Within ML-r²SCAN+rVV10, K(110) on AlF3(10−10) (rhombohedral trifluoride structure) (remark: this method failed a lab check) is found to have a W_sep of 0.59 J m⁻². Within ML-r2SCAN, Sr2Ge3O8 in Immm, #71 is found to have a static k value of 13.3. the (10-1) C5H9N3O2 surface in P21/c, #14 (from the bulk band edges) was studied in ML-HSE06, where its valence band maximum below the vacuum level equals 6.38 eV. a-Si0.55La0.31Ta0.14O1.25N0.44 was studied in an ML model of a learned potential, where its density equals 4.82 g/cm³.